Crystal & Symmetry & Theory & Long-wavelength limit of the optical refractive index n$_∞$ \\
\hline
tetragonal Rb$_3$CuCl$_5$ & P4$_2$/mnm & ML-r²SCAN+rVV10 shifted to the HSE06 gap & 1.6 \\
monoclinic Na$_3$Sc$_2$IrO$_6$ & C2/m & ML-r²SCAN shifted to the HSE06 gap & 2.0 \\